Zn2GaO2N (space group Cmc21), (130) surface; ML-r2SCAN meta-GGA; valence band maximum below the vacuum level: 5.75 eV
InAlSb (18.75% In)/InAsP (62.5% P) heterojunction, strained to GaSb (001); ML-HSE06+SOC (remark: this method failed a lab check); CBO (InAs$_{0.375}$P$_{0.625}$ relative to In$_{0.1875}$Al$_{0.8125}$Sb): -1.11 eV
CoO$_8$RbS$_2$ (space group P-1); ML-r2SCAN+U+rVV10; predicted bandgap: 1.34 eV
Pb3Se2S (space group Cmcm), neutral Se vacancy, Se-rich; ML-r2SCAN meta-GGA; defect formation enthalpy ΔH$_f$: 2.38 eV
C13H13N5O (space group P-1); ML-HSE06 hybrid DFT; predicted bandgap: 3.69 eV
a-(SiO$_2$)$_{0.675}$(Al$_2$O$_3$)$_{0.2}$(B$_2$O$_3$)$_{0.05}$(GeO$_2$)$_{0.075}$; ML-r2SCAN+rVV10 (remark: a learned potential made the glass); Young's modulus: 71 GPa
Ca$_3$MoO$_6$ (space group P2$_1$/c), T = 300 K; ML-r2SCAN meta-GGA; phonon thermal conductivity of the isotopically pure crystal: 2.32 W m-1 K-1
a-Si$_{0.51}$Ti$_{0.37}$Mg$_{0.12}$O$_{1.64}$N$_{0.16}$; ML-r2SCAN meta-GGA (remark: a learned potential made the glass); predicted electronic gap counting tail states: 2.52 eV
I$_2$Mg$_2$Se$_2$Sn (space group R-3m), point defect H$_{\mathrm{i}}$; an ML model of the study of a defect (r2SCAN+rVV10, against HSE06's band edges) (remark: further charges may be stable); formation energy of the defect with the Fermi level at mid-gap, under growth conditions that favour it: 1.48 eV
MgHgZn2Se4 (space group I-42m), Ho on Mg's site; ML-HSE06 hybrid DFT (remark: further charges may be stable; 4f levels left out); trap level E$_t$ − E$_v$ (+/0): 1.95 eV
a-(TeO$_2$)$_{0.75}$(SrO)$_{0.25}$; ML-r2SCAN meta-GGA (remark: a learned potential made the glass); formation energy: -1.80 eV per atom
La2MgZnTe5 (space group Cmc21), Li on Zn's site; ML-DD-RSH-CAM (remark: further charges may be stable); trap level E$_t$ − E$_v$ (0/-): 0.00 eV